Rough figures, taken from calculations and perturbed at random

1. wurtzite GaN (P63mc), Mg at a Ga site next to a vacant N site: approximate HSE06 binding energy of the 0 complex 0.51 eV
2. HfSiO4 (I41/amd), oxygen vacancy beside aluminum in place of one silicon atom: approximate HSE06 binding energy (positive if they attract) (Al_Si(-1) + v_O(+1) → Al_Si–v_O(0)) 0.79 eV
3. monoclinic HfO2 (P21/c), N_O-Cu_i complex: approximate HSE06 (remark: N_O–Cu_i(+5) may not be converged; the host may rearrange around N_O(+3)) binding energy for N_O(+3) + Cu_i(+2) → N_O–Cu_i(+5) -0.61 eV
4. monoclinic ZrO2, Al_Zr-La_Zr complex: approximate HSE06 (remark: the host may rearrange around Al_Zr–La_Zr(0)) binding energy (positive if they attract) (between neutral defects) 2.06 eV
5. silicon, nitrogen at a silicon site next to a sulfur atom occupying a silicon site: approximate HSE06 charge-neutral pair binding energy 2.72 eV
6. α-Al2O3, first-neighbour pair formed by Zr at a site normally held by Al and the C_O substitutional defect: approximate HSE06 binding energy (positive if they attract) (C_O(0) + Zr_Al(+1) → C_O–Zr_Al(+1)) 0.4 eV
7. 4H-SiC, vacant C site with an empty C lattice site as its nearest neighbour: approximate HSE06 binding energy (positive if they attract) (Fermi level at the valence band's top) -1.29 eV
8. bixbyite Sc2O3, Mg on Sc's site next to Zr on Sc's site: approximate HSE06 charge-conserving binding energy for Mg_Sc(0) + Zr_Sc(+1) → Mg_Sc–Zr_Sc(+1) 0.09 eV
9. bixbyite In2O3, Mg on In's site next to Zn on In's site: approximate HSE06 energy lowering upon pairing, Mg_In(0) + Zn_In(0) → Mg_In–Zn_In(0) 1.3 eV
10. α-quartz SiO2, nearest-neighbor pair of Zr on the Si site and Mg replacing a Si atom: approximate HSE06 (remark: Mg_Si–Zr_Si(0) has rearranged away from the named sites; the host may rearrange around Mg_Si–Zr_Si(0); the host may rearrange around Mg_Si(+1); a lower state of Mg_Si(+1) may be missing) binding energy evaluated at the valence band's top 1.03 eV
11. ZB GaAs, complex of the Zn-on-Ga substitution and Cu occupying one Ga site at nearest-neighbour separation: approximate HSE06 fixed-charge binding energy for Cu_Ga(0) + Zn_Ga(-1) → Cu_Ga–Zn_Ga(-1) -0.2 eV
12. bulk 2H-WS2, nearest-neighbour configuration of Mo at a site normally held by W and the H_i defect: approximate HSE06 pair binding energy for a Fermi level at the conduction band's bottom 0.7 eV
13. crystalline InGaZnO4, with Ga and Zn ordered in rows, Sn on Ga's site next to a vacancy of O: approximate HSE06 binding energy (positive if they attract) (Sn_Ga(+1) + v_O(+2) → Sn_Ga–v_O(+3)) -1.45 eV
14. diamond, germanium at a carbon site next to a vacancy on the carbon site: approximate HSE06 binding energy (attraction positive) for Ge_C(0) + v_C(0) → Ge_C–v_C(0) 5.96 eV
15. monoclinic Ga2O3, C_O-N_O complex: approximate HSE06 complex binding energy, C_O(0) + N_O(-1) → C_O–N_O(-1) 2.14 eV
16. w-AlN, Y_Al-V_N complex: approximate HSE06 binding energy (positive if they attract) (Y_Al(0) + v_N(+3) → Y_Al–v_N(+3)) 1.03 eV
17. 2H-WSe2, one Ta atom in place of a host W atom directly beside one P atom in place of a host Se atom: approximate HSE06 pair binding energy for a Fermi level at the valence band's top -0.21 eV
18. rhombohedral LaAlO3, F at a site normally held by O next to N occupying one O site: approximate HSE06 charge-conserving binding energy for F_O(+1) + N_O(+4) → F_O–N_O(+5) -0.14 eV
19. bulk 2H-MoS2, O_S substitution paired with a W atom occupying a Mo site: approximate HSE06 binding energy (positive if they attract) (Fermi level at mid-gap) 0.09 eV
20. HfZrO4 (Pc), Mg_Hf-V_O complex, an ordered alloy: approximate HSE06 binding energy (attraction positive) for Mg_Hf(-2) + v_O(+2) → Mg_Hf–v_O(0) 1.42 eV
21. orthorhombic Si2N2O, V_O-V_Si pair: approximate HSE06 (remark: v_Si can rearrange into a lower defect) charge-conserving binding energy for v_O(0) + v_Si(0) → v_O–v_Si(0) 2.68 eV
22. CaF2 (Fm-3m), vacancy on the F sublattice next to a vacancy on the Ca sublattice: approximate HSE06 (remark: the host may rearrange around v_Ca(0)) binding energy with pair and constituents neutral 7.15 eV
23. hexagonal BN, B_N substitution beside B on the N site: approximate HSE06 complex binding energy, B_N(0) + B_N(0) → B_N–B_N(0) 3.36 eV
24. In0.5Ga0.5As, with In and Ga in alternate (001) planes (the real alloy is mostly random), Te_As substitutional defect directly beside the In vacancy: approximate HSE06 (remark: v_In can rearrange into a lower defect) binding energy at E_F = the conduction band's bottom 0.8 eV
25. beta-Si3N4 (P63/m), Ti_Si-H_i complex: approximate HSE06 binding energy of the complex formed via Ti_Si(0) + H_i(+1) → Ti_Si–H_i(+1) 0.09 eV